1. In0.1875Ga0.8125As0.1875P0.8125/InAs0.0625P0.9375 on GaAs(001): ML-HSE06 with spin–orbit coupling (remark: this method failed a lab check) conduction-band offset (second layer minus the first layer) -0.4 eV
2. ZnSe/AlAsSb (12.5% Sb) heterostructure grown on Ge(110): ML-HSE06 with spin–orbit coupling (remark: this method failed a lab check) conduction-band offset (second layer minus the first layer) 0.1 eV
3. CdZnO (6.25% Cd)/GaAs heterostructure grown on In0.08Ga0.92N(0001): ML-HSE06 with spin–orbit coupling (remark: this method failed a lab check) conduction-band offset (second layer minus the first layer) 0.3 eV
4. Al0.3125Ga0.6875P0.6875Sb0.3125/Ge heterostructure grown on GaAs0.6875Sb0.3125(110): ML-HSE06 with spin–orbit coupling (remark: this method failed a lab check) conduction-band offset (second layer minus the first layer) -0.5 eV
5. ZnMgSe (56.25% Zn)/CdS heterostructure grown on AlSb(001): ML-HSE06 with spin–orbit coupling (remark: this method failed a lab check) conduction-band offset (second layer minus the first layer) -0.7 eV
6. In0.25Ga0.75N/In0.1875Ga0.8125N on AlN(0001): ML-HSE06 with spin–orbit coupling (remark: this method failed a lab check) conduction-band offset (second layer minus the first layer) 0.1 eV
7. CdSTe (75% Te)/CdTe heterostructure grown on CdS0.25Te0.75(001): ML-HSE06 with spin–orbit coupling (remark: this method failed a lab check) conduction-band offset (second layer minus the first layer) 0.3 eV
8. CdSTe (6.25% Te)/Zn0.3125Mg0.6875S0.0625Se0.9375 heterostructure grown on Zn0.375Cd0.625Se(001): ML-HSE06 with spin–orbit coupling (remark: this method failed a lab check) conduction-band offset (second layer minus the first layer) 1.0 eV
9. SiGe (90.625% Ge)/SiGe (12.5% Ge) heterostructure grown on Si(110): ML-HSE06 with spin–orbit coupling (remark: this method failed a lab check) conduction-band offset (second layer minus the first layer) -0.1 eV
10. InAs/In0.25Al0.75As0.75Sb0.25 heterostructure grown on AlAs(110): ML-HSE06 with spin–orbit coupling (remark: this method failed a lab check) conduction-band offset (second layer minus the first layer) 0.6 eV
11. InGaAs (31.25% In)/In0.25Al0.75As0.25Sb0.75 heterostructure grown on GaSb(110): ML-HSE06 with spin–orbit coupling (remark: this method failed a lab check) conduction-band offset (second layer minus the first layer) 1.5 eV
12. InAlAs (62.5% In)/In0.25Al0.625Ga0.125As heterostructure grown on MgS0.5Se0.5(110): ML-HSE06 with spin–orbit coupling (remark: this method failed a lab check) conduction-band offset (second layer minus the first layer) 0.3 eV